Surrogate-model predictions

1. tetragonal Ni3P(100)/tetragonal BaHCl(001) interface: ML-estimated r2SCAN+rVV10 (remark: this method failed a lab check: work of separation) work of separation 0.77 J/m²
2. rhombohedral NiS(10-11)/cubic SrZrO3(100) interface: ML-estimated r2SCAN+rVV10 (remark: this method failed a lab check: work of separation) work of separation 0.76 J/m²
3. hexagonal NbB2(0001)/tetragonal Pt2Si(101) interface: ML-estimated r2SCAN+rVV10 work of separation 4.28 J/m²
4. hexagonal HfB2(11-20)/hexagonal K3P(10-10) interface: ML-estimated r2SCAN+rVV10 (remark: this method failed a lab check: work of separation) work of separation 1.43 J/m²
5. W(110)/CdF2(111) (fluorite type) interface: ML-estimated r2SCAN+rVV10 (remark: this method failed a lab check: a work of adhesion's change between two substrates) work of separation 1.38 J/m²
6. P42/mnm TiO2(100) on I4/mmm PbF4(001): ML-estimated r2SCAN+rVV10 work of separation 0.72 J/m²
7. R-3c PrAlO3(10-14) on Fm-3m RbI(100): ML-estimated r2SCAN+rVV10 work of separation 0.33 J/m²
8. RuAl(110) on C-ended Ti3AlC(111) (antiperovskite structure): ML-estimated r2SCAN+rVV10 (remark: this method has passed no lab check, and failed one on pairs that react) work of separation 4.58 J/m²
9. hexagonal PbI2(0001)/cubic ZnS(111)A interface: ML-estimated r2SCAN+rVV10 work of separation 0.19 J/m²
10. Sc(0001) on Si-ended W5Si3(110) (W5Si3 structure): ML-estimated r2SCAN+rVV10 (remark: this method has passed no lab check, and failed one on pairs that react) work of separation 3.55 J/m²
11. Pm-3m BaZrO3(100) on Fm-3m PbF2(111): ML-estimated r2SCAN+rVV10 work of separation 1.06 J/m²
12. Al(001)/AlPO4(10−12) (berlinite type) interface: ML-estimated r2SCAN+rVV10 (remark: this method failed a lab check: a work of adhesion's change between two substrates) work of separation 0.71 J/m²
13. Ti(0001)/Pd2Si(11−21) (Fe2P type) interface: ML-estimated r2SCAN+rVV10 (remark: this method has passed no lab check, and failed one on pairs that react) work of separation 4.18 J/m²
14. hexagonal MgTe(10-10)/tetragonal ZnF2(110) interface: ML-estimated r2SCAN+rVV10 work of separation 0.87 J/m²
15. orthorhombic Ag3PS4(100)/orthorhombic AgCd2GaS4(100) interface: ML-estimated r2SCAN+rVV10 work of separation 0.64 J/m²
16. Pm-3m Ni3Si(110) on P42/mnm V8N(100): ML-estimated r2SCAN+rVV10 work of separation 5.53 J/m²